Hg in Mo at 500 K | ML-r2SCAN | grain boundary segregation free energy -1.3 eV
LaYNi$_4$ (C2/m, #12) | ML-r2SCAN | G 31 GPa
4H-SiC covered by a-Al$_{0.5}$P$_{0.5}$O$_{1.45}$N$_{0.36}$ | ML-r2SCAN with hybrid band edges (remark: a learned potential made the glass; this method failed a lab check) | conduction-band offset ΔE$_c$ (insulator relative to the semiconductor) 2.5 eV
cubic ZnSe$_2$(100) covered by bcc V(110) | ML-r2SCAN+rVV10 with HSE06 band edges (remark: this method failed a lab check) | n-type barrier height 1.1 eV
BeSi$_2$Hg$_3$Se$_8$ (I$\bar{4}$, #82) | ML-r2SCANh | static relative permittivity 14
ZrSi2-type HfGe$_2$(010) on top of monoclinic Al$_2$O$_3$(100) | ML-r2SCAN+rVV10 (remark: this method failed a lab check) | work of separation 0.8 J/m^2
a-S$_{36}$Te$_{30}$Si$_{21}$Ge$_{13}$ | ML-r2SCAN (remark: a learned potential made the glass) | total dielectric constant (electronic + ionic) 9
Al(111) on GaPO4(01−12) (berlinite structure) | ML-r2SCAN+rVV10 (remark: this method failed a lab check) | work of separation 1.0 J/m^2